These calculated values have been blurred a little, so none is exact

{"compound": "wurtzite ZnO", "system": "In on Zn moving with a neighbouring V_Zn in the -1 charge state", "method": "approximate r2SCAN", "long-range migration barrier (within the (0 0 1) plane) [eV]": 1.14}
{"compound": "zinc-blende ZnS", "system": "Na_int(+1)", "method": "approximate HSE06", "diffusion barrier (in all three dimensions) [eV]": 1.13}
{"compound": "GaP", "space_group": "F-43m", "system": "migration of interstitial Na, zinc-blende, charge +1", "method": "approximate r2SCAN", "energy barrier for diffusion (excluding formation) (in all three dimensions) [eV]": 1.37}